According to ML-HSE06+D3, AlAs₂₄In₇S₄₈ (space group Cm) has a predicted band-gap energy of 1.80 eV.

According to ML-HSE, Bi4ZrSi5O18 (space group Pm) has a predicted band-gap energy of 5.02 eV.

According to ML-GW (G0W0 from r2SCAN), Ba₃CaO₁₁Tc₂ (space group P2₁/m) has a predicted band-gap energy of 2.92 eV.

According to ML-HSE, Cl₃ErH₆Ho₂O₆ (space group P2₁/m) (remark: 4f levels left out) has a predicted band-gap energy of 6.51 eV.